# Values estimated by a neural network for real and hypothetical materials

* crystalline NiRu on amorphous HfSiO4 with 4.5 O/nm² between them: ML-DFT (r2SCAN) (remark: a learned potential made the glass) unrelaxed work of separation 1.14 J/m²
* orthorhombic Mg6CoGa2 [Imm2]: ML-DFT (r2SCAN) plasma frequency 3.71 eV
* hexagonal TiSe(10-10)/hexagonal MoTe2(0001) interface: ML-r²SCAN+rVV10 with HSE06 band edges (remark: this method failed a lab check) electron barrier 0.33 eV
* Pb(001) on Si-ended La2SiO5(010) (X1 oxyorthosilicate structure): ML-r²SCAN+rVV10 (remark: this method failed a lab check) work of separation 0.41 J/m²